Estimated by a model fitted to DFT

Crystal & Symmetry & System & Functional & Remark & Result \\
\hline
wurtzite ZnO & - & 1NN complex of the Zn monovacancy with substitutional Sc on the Zn site & ML-predicted HSE06 & shallow levels aren't counted & transition level above valence band (0/-1) 0.69 eV \\
4H-SiC & P63mc & nearest-neighbour pair of substitutional Sb on the C site and W substituting for Si & surrogate HSE06 & shallow levels aren't counted & thermodynamic charge transition level (+2/+1) from the valence band 1.27 eV \\
cubic Y2O3 & - & N on O's site next to interstitial Fe & ML-HSE06 & - & binding energy of the pair in charge state +3 0.77 eV \\
rock-salt MgO & - & Y on Mg's site next to a vacancy of Mg & ML-predicted HSE06 & shallow levels aren't counted & transition level for +1/0 relative to the VBM 0.4 eV \\
litharge-type SnO & - & C in interstitial configuration in charge state 0 & ML-estimated r2SCAN & - & activation energy for migration 1.31 eV \\
2H-MoS2 & - & nearest-neighbor pair of a Ti_Mo substitution and substitutional Re on the Mo sublattice & surrogate HSE06 & shallow levels aren't counted & transition level above valence band (0/-1) 0.21 eV \\
LaAlO3 & R-3c & diffusing As interstitials, q = -1, rhombohedral & ML-estimated r2SCAN & - & migration barrier 0.96 eV \\
orthorhombic Si2N2O & - & complex of substitutional S on the N site and a single Mg atom replacing Si at nearest-neighbour separation & estimated HSE06 & - & stabilization energy of the pair in Mg_Si(-1) + S_N(+1) → Mg_Si–S_N(0) 1.69 eV \\
monoclinic ZrO2 & - & complex of fluorine on the oxygen site and an extra, interstitial oxygen atom & ML-predicted HSE06 & shallow levels aren't counted & transition level for +1/-1 relative to the VBM 1.95 eV \\
Al2O3 & - & interstitial Y atoms in the +3 charge state, θ-phase & ML-estimated r2SCAN & - & migration barrier 1.35 eV \\
zinc-blende GaAs & - & P interstitial carrying total charge 0 & ML-estimated HSE06 & - & activation energy for migration 0.74 eV \\
wurtzite AlN & P63mc & aluminum in place of one nitrogen atom paired with a nitrogen interstitial & ML-predicted HSE06 & shallow levels aren't counted & transition level for +2/+1 relative to the VBM 2.42 eV \\